ML estimates (not first-principles results):

ML-r²SCAN run on SnK4Sb2F14 (P-1) finished: vibrational free energy (600 K) = -129 meV/atom